Approximate values from a learned model for possibly hypothetical materials

[ML-r2SCAN with spin–orbit coupling] SrMg3TiN4 (P-4m2, no. 115): spin-splitting energy ΔE (CB) = 0 meV
[ML-r2SCAN with spin–orbit coupling] Tl2Si4O9 (P63/m, no. 176): spin-splitting energy ΔE (CB) = 0 meV
[ML-r2SCAN with spin–orbit coupling] Ba2Sc2AlBS8 (P-1, no. 2): spin-splitting energy ΔE (CB) = 0 meV
[ML-r2SCAN with spin–orbit coupling] CsPaTeO6 (Imma, no. 74): spin-splitting energy ΔE (CB) = 0 meV
[ML-r2SCAN with spin–orbit coupling] Sr2BaSbAs (Cmc21, no. 36): spin-splitting energy ΔE (CB) = 0 meV
[ML-r2SCAN with spin–orbit coupling] La3MgGaSe7 (P63, no. 173): spin-splitting energy ΔE (CB) = 0 meV
[ML-r2SCAN with spin–orbit coupling] ScCrO4Cl (C2/m): spin-splitting energy ΔE (CB) = 0 meV
[ML-r2SCAN with spin–orbit coupling] Fr2PbHf3O8 (R3m): spin-splitting energy ΔE (CB) = 15 meV
[ML-r2SCAN with spin–orbit coupling] In2HfI4Br2 (C2/m): spin-splitting energy ΔE (CB) = 0 meV
[ML-r2SCAN with spin–orbit coupling] CaYO(BO3) (Pnma, no. 62): spin-splitting energy ΔE (CB) = 0 meV
[ML-r2SCAN with spin–orbit coupling] CdFeCuAuO4 (P212121, no. 19): spin-splitting energy ΔE (CB) = 0 meV
[ML-r2SCAN with spin–orbit coupling] Mg3(BO3)F3 (P63/m, no. 176): spin-splitting energy ΔE (CB) = 0 meV